Estimated by a model fitted to DFT

With ML-predicted r2SCAN+rVV10, we obtain for R32 Ni3S2(10-11)/Fm-3m Co2MnAl(111) a work of separation of 3.07 J/m². With ML-predicted r2SCAN+rVV10, we obtain for P-4m2 Ga2AsP(112) [zincblende (110)]/P3_121 GaPO4(10-12) a work of separation of 0.64 J/m². Calculations on Fm-3m Au(100)/P6_3/mmc CuS(0001) with ML-predicted r2SCAN+rVV10 yield a work of separation of 1.62 J/m². With ML-predicted r2SCAN+rVV10, we obtain for P4/mbm Hf3Si2(110)/Pm-3n Mo3Ga(110) a work of separation of 5.06 J/m². With ML-predicted r2SCAN+rVV10, we obtain for Fm-3m PmPo(100) on P4/mmm NbRu(101) a work of separation of 2.36 J/m². Calculations on Fm-3m Co(100)/I-42d CaGeN2(110) with ML-predicted r2SCAN+rVV10 (remark: this method failed a lab check: work of separation) yield a work of separation of 2.1 J/m². Calculations on Im-3m Li(111)/Im-3m Na(100) with ML-predicted r2SCAN+rVV10 yield a work of separation of 0.64 J/m². With ML-predicted r2SCAN+rVV10, we obtain for Fm-3m Au(100)/R-3m NaHoS2(10-11) (remark: this method failed a lab check: work of separation) a work of separation of 0.93 J/m². Calculations on Bi2O3(010) with a Rh(001) overlayer with ML-predicted r2SCAN+rVV10 (remark: this method failed a lab check: a work of adhesion's change between two substrates) yield a work of separation of 1.24 J/m². With ML-predicted r2SCAN+rVV10, we obtain for Fd-3m Fe3O4(100) on P4/nmm BiOI(001) (remark: this method failed a lab check: work of separation) a work of separation of 0.51 J/m². With ML-predicted r2SCAN+rVV10, we obtain for P4_2/mnm IrO2(110)/Fm-3m NaCl(110) (remark: this method failed a lab check: work of separation) a work of separation of 0.89 J/m². Calculations on P-3m1 TiSe2(0001)/P-3m1 SnSe2(0001) with ML-predicted r2SCAN+rVV10 (remark: this method failed a lab check: work of separation) yield a work of separation of 0.28 J/m². Calculations on P-3m1 BaMg2Bi2(0001)/I222 Ag2BaSnS4(100) with ML-predicted r2SCAN+rVV10 yield a work of separation of 0.51 J/m². With ML-predicted r2SCAN+rVV10, we obtain for R-3m PtCoO2(0001)/Pm-3m TbHg(110) a work of separation of 5.02 J/m². With ML-predicted r2SCAN+rVV10, we obtain for P6_3/mmc NiSb(10-11)/F-43m GaSb(100) (remark: this method failed a lab check: work of separation) a work of separation of 1.71 J/m². Calculations on P-6m2 NbN(10-12)/I4/mmm Pt2Si(100) with ML-predicted r2SCAN+rVV10 yield a work of separation of 3.86 J/m². Calculations on I4/mmm TaNi2(110) on Cmce Ga(001) with ML-predicted r2SCAN+rVV10 yield a work of separation of 3.19 J/m². Calculations on Si2N2O(010) with a CuAu(101) overlayer with ML-predicted r2SCAN+rVV10 (remark: this method failed its lab check) yield a work of separation of 1.4 J/m². Calculations on I4/mcm Ta2B(001)/P6_3/mmc Os(0001) with ML-predicted r2SCAN+rVV10 yield a work of separation of 5.87 J/m². Calculations on P4/mmm MnPt(101) on P42/mnm Ti2N(110) with ML-predicted r2SCAN+rVV10 yield a work of separation of 3.77 J/m². Calculations on Pm-3n V3Sb(110)/Pm-3m ThTe(110) with ML-predicted r2SCAN+rVV10 yield a work of separation of 2.97 J/m². Calculations on P-3m1 TiSe2(0001)/P-3m1 ZrS2(0001) with ML-predicted r2SCAN+rVV10 (remark: this method failed a lab check: work of separation) yield a work of separation of 0.32 J/m². Calculations on P6_322 Ni3N(10-11)/Cmcm FeAl6(100) with ML-predicted r2SCAN+rVV10 yield a work of separation of 4.44 J/m². With ML-predicted r2SCAN+rVV10, we obtain for Cmmm Ta5B6(010)/P-4m2 HgCdTe2(001) [zincblende (100)] (remark: this method failed a lab check: work of separation) a work of separation of 1.45 J/m². Calculations on Pnma SrRuO3(010) on Im-3m Mo(100) with ML-predicted r2SCAN+rVV10 yield a work of separation of 4.6 J/m². With ML-predicted r2SCAN+rVV10, we obtain for NiGe(111) with a Cr(110) overlayer (remark: this method has passed no lab check, and failed one on pairs that react) a work of separation of 3.7 J/m². With ML-predicted r2SCAN+rVV10, we obtain for I4/mmm WSi2(110)/Pm-3m NdCd(100) a work of separation of 3.08 J/m². Calculations on ε-TaN-type TaN(11−20) with an Al3Sc(111) overlayer with ML-predicted r2SCAN+rVV10 (remark: this method has passed no lab check, and failed one on pairs that react) yield a work of separation of 2.18 J/m². With ML-predicted r2SCAN+rVV10, we obtain for P63/mmc Sr(10-11) on Pnma FeB(110) a work of separation of 2.05 J/m². Calculations on I4/mcm Ni2B(110)/C2/m CuNbO3(110) with ML-predicted r2SCAN+rVV10 (remark: this method failed a lab check: work of separation) yield a work of separation of 1.66 J/m². With ML-predicted r2SCAN+rVV10, we obtain for R-3m As(0001) on Fm-3m Pb(110) a work of separation of 0.56 J/m². With ML-predicted r2SCAN+rVV10, we obtain for P6_3/mmc Mg(0001)/Imm2 SrSi6N8(110) (remark: this method failed a lab check: work of separation) a work of separation of 2.2 J/m².